ML-r²SCAN+rVV10 shifted to the HSE06 gap predicts that C4H4CuN4O6 (Pmna) has a refractive index in the long-wavelength limit of 1.73.
ML-r2SCAN gives Y3Mg5Ni (#100) a DOS at the Fermi level of 0.607 per eV per atom.
ML-r2SCAN predicts that Cs6ThPt4Au (#216) has a vibrational Helmholtz energy A_vib at 100 K of -4.0 meV/atom.
ML-r2SCAN gives SrTiPt2Sn4 (#38) a C11 of 123 GPa.
ML-r2SCAN gives Ti3ReRh2 (#123) an average volume per atom of 14.7 Å³ per atom.
ML-r2SCAN gives Pd2CuHg (#123) a reflectance at the dip of 50.6 %.
ML-r²SCAN+U shifted to the HSE06 gap gives Rb2ScF5 (#1) an ideal solar conversion efficiency of a 0.5 micron thick PV cell without phonon-assisted absorption of 0.0 %.
ML-r²SCAN+rVV10 with HSE06 band edges predicts that S vacancy in Na2GaAlS4 (P-1) (in the growth that favours it most) (remark: further charges may be stable) has an E_form at the VBM (q = 0) of 1.54 eV.